## Mg3Pd2Cu (Cmmm), (041) surface
ML-r²SCAN results
work function Φ: 3.8 eV